# Output of a DFT surrogate for real and hypothetical materials (not first-principles results)

1. Nd2Mg4AlBiO10 (P-4, no. 81): ML-r2SCAN (remark: 4f levels left out) estimated band gap E_g 2.73 eV
2. magnesium hafnium fluoride MgHfF6 (R-3, no. 148), (01-12)-oriented surface: ML-r2SCAN surface energy per unit area 0.56 J m⁻²
3. K2MnF4 (I4/mmm), (001) surface: ML-r2SCAN+rVV10 surface energy per unit area 0.34 J m⁻²
4. Zn3Fe2SiS8(101) surface (P-4, no. 81): ML-r2SCAN+rVV10 valence band maximum below the vacuum level 6.16 eV
5. amorphous Ge0.57Te0.19Se0.24: ML-r2SCAN (remark: a learned potential made the glass) static relative permittivity ε_r 25.5
6. NbMn2 intermetallic (Fmmm, no. 69): ML-r2SCAN shear modulus 82 GPa
7. lanthanum gold germanide La2Au3Ge (Fmmm, no. 69): ML-r2SCAN estimated band gap E_g 0.00 eV
8. La3Se4 on a ZnSe(110) substrate: ML-r2SCAN interfacial energy 0.17 J m⁻²
9. SrO (Fm-3m), (100) surface: ML-r2SCAN+rVV10 valence band maximum below the vacuum level 3.81 eV
10. Sr3Fe2O4Cl2 (I4/mmm, no. 139): ML-r2SCAN+U and HSE06 low-frequency dielectric constant 12.8
11. Zr2SeS3 (C2/m), N on S's site: ML-HSE06 (remark: further charges may be stable) (+/0) level relative to the valence band maximum 0.05 eV
12. scandium sulfide ScS2 (P2, no. 3), (102)-oriented surface, from the bulk band edges: ML-HSE06 valence band maximum below the vacuum level 6.25 eV
13. BPH (P3m1, no. 156), N_P: an ML model of the study of a defect (r2SCAN+rVV10, against HSE06's band edges) (remark: further charges may be stable) defect formation energy at mid-gap under the most favorable growth conditions 2.44 eV
14. Ni3Au on amorphous HfO2 with 4.5 O/nm² between them: ML-r2SCAN (remark: a learned potential made the glass; this method failed a lab check) effective work function 5.29 eV
15. SrSi on a GaN(000-1) substrate: ML-r2SCAN with HSE06 band edges (remark: this method failed a lab check) n-type SBH 1.29 eV
16. Pb(001) deposited on TeO2(101) (paratellurite structure): ML-r2SCAN+rVV10 (remark: this method failed a lab check) ideal work of separation 0.35 J m⁻²
17. interface of ZnSTe (Te content 87.5%) with Al0.875Ga0.125As0.3125Sb0.6875, pseudomorphic on In0.625Al0.375As(001): ML-HSE06+SOC (remark: this method failed a lab check) valence band offset of ZnS0.125Te0.875 with respect to Al0.875Ga0.125As0.3125Sb0.6875 -0.35 eV
18. Li8Te2O9 (P-1, no. 2), V_O: ML-DD-RSH-CAM (remark: further charges may be stable) (+/0) level relative to the valence band maximum 2.68 eV
19. RuAl(110) on YTaO4(−111) (M′-fergusonite structure): ML-r2SCAN+rVV10 with HSE06 band edges n-type SBH 1.87 eV
20. BaBi2O4 (C2/m), at 300 K: ML-r2SCAN+rVV10 lattice thermal conductivity κ_pure of isotopically pure material 2.68 W/(m K)
21. GdY2AgC3O11 (P-4): ML-r2SCAN low-frequency dielectric constant 13.6
22. barium yttrium copper oxide Ba4Y2Cu2O9 (P-4n2, no. 118): ML-HSE06 estimated band gap E_g 3.19 eV
23. CeRu2B2 (I4/mmm), (001) surface: ML-RPBE E_ad of O using RPBE -1.85 eV
24. LuScH4IBrO4 (P-1, no. 2): ML-HSE06 high-frequency dielectric constant 3.21